# Learned estimates of DFT results for possibly hypothetical materials (not first-principles results)

When P4/nmm NdOCl (001) deposited on F-43m GaAs (110) is calculated with ML-r2SCAN+rVV10 with HSE06 band edges (remark: 4f levels left out), the valence offset (film less substrate) is -2.82 eV.
We ran ML-r2SCAN with HSE06 band edges on HfN on CdS(10-10) (remark: this method failed a lab check) and found that its electron barrier is 0.06 eV.
We ran ML-r2SCAN+rVV10 with HSE06 band edges on P4/nmm TaMoN (001) on Pm-3m LaAlO3 (110) (remark: this method failed a lab check) and found that its electron barrier is 0.50 eV.
We ran ML-r2SCAN on the (111) surface plane of hafnium tungsten oxide (HfW2O8) (No. 15) and found that its ionization energy is 8.42 eV.
When In0.1875Al0.625Ga0.1875As/In0.0625Al0.9375P on AlP(001) is calculated with ML-HSE06 + spin-orbit coupling (remark: this method failed a lab check), the electron barrier from the first layer into the second is -0.21 eV.
We ran ML-HSE06 + spin-orbit coupling on the In0.5625Ga0.4375As0.5P0.5/In0.5Ga0.5As0.1875P0.8125 heterojunction on InP(001) (remark: this method failed a lab check) and found that its electron barrier from the first layer into the second is 0.19 eV.
We ran ML-HSE06 on Ca9Nb5O24Te (No. 1) and found that its predicted band gap is 2.05 eV.
When In0.25Ga0.75P/In0.125Ga0.875As on ZnSe(001) is calculated with ML-HSE06 + spin-orbit coupling (remark: this method failed a lab check), the hole barrier from the first layer into the second is -0.47 eV.
When a nitrogen-on-tellurium substitution in B6Te7 (No. 11) (under the most favorable growth conditions for the defect) is calculated with ML-r2SCAN with HSE06 band edges (remark: further charges may be stable), the formation energy with Fermi level in mid gap is 2.95 eV.
When Ni3Y/HfO2, with 2 interfacial O atoms per nm² is calculated with ML-r2SCAN (remark: a learned potential made the glass), the unrelaxed work of separation is 3.37 J/m².
We ran ML-r2SCAN with HSE06 band edges on Lu on La's site in LaV3O9 (P21/m) (in the growth that favours it most) (remark: further charges may be stable) and found that its formation energy with Fermi level in mid gap is 1.22 eV.
When Fm-3m TaC (100)/Fm-3m Rh (111) is calculated with ML-r2SCAN+rVV10 (remark: this method failed a lab check), the work of separation is 3.62 J/m².
When the InAs0.75P0.25/CdSe heterojunction on InP(001) is calculated with ML-HSE06 + spin-orbit coupling (remark: this method failed a lab check), the electron barrier from the first layer into the second is 0.03 eV.
When I4/mmm NbPd3 (001) on Amm2 KNbO3 (010) is calculated with ML-r2SCAN+rVV10 with HSE06 band edges (remark: this method failed a lab check), the electron barrier is -0.19 eV.
We ran ML-r2SCAN+rVV10 on FrSrCa5TlCl15 (P2/m) and found that its hole mass is 8.6 m_e.
We ran ML-r2SCAN+rVV10 with HSE06 band edges on Bi (0001) in contact with SnO2 (100) and found that its electron barrier is -0.63 eV.